Estimates, from a fitted model

Columns: ML-estimated C_12 [GPa]; ML-estimated Debye temperature [kelvin]
Lu0.04Pt0.96 is 220 236
Nd0.5Y0.5 (space group P63/mmc) is 27.1 186
LiKSeO4 is 22.8 312
Mg0.89Mn0.11O2H2 is 45.3 565
Mo3Sb4.5Te2.5 is 66 276
SmMn2PGe is 61 367
KLuO2 is 61 391
Cd2GeSi3O10 is 87 510
AlMoO is 132 544
MnSb2 is 22.6 246